Predictions of a model fitted to DFT for known or invented materials (not first-principles results)

Calculations on Ra_Te in Ra2ZnTeO6 [P-3m1, No. 164] with ML-r2SCAN with HSE06 band edges (remark: further charges may be stable) yield a transition level above valence band (0/-1) of 1.15 eV.
Calculations on Li on Mg's site in MgZn13P4Se8 [P-42m] with ML-HSE (remark: further charges may be stable) yield a transition level above valence band (0/-1) of 0.07 eV.